compound; functional; remark; effective work function [eV]
crystalline IrW/HfO2 interface; ML-r2SCAN; "a learned potential made the glass; this method failed a lab check"; 4.45